Machine-learning estimates, not calculations

* orthorhombic TiSi(210) on top of orthorhombic inverse perovskite Sr$_3$SiO(010): ML-r2SCAN+rVV10 (remark: this method failed a lab check: work of separation) ideal work of separation (W$_{sep}$) 1.4 J/m2
* P63/mmc CuS(0001) on Fm-3m LaSb(100): ML-r2SCAN+rVV10 ideal work of separation (W$_{sep}$) 1.29 J/m2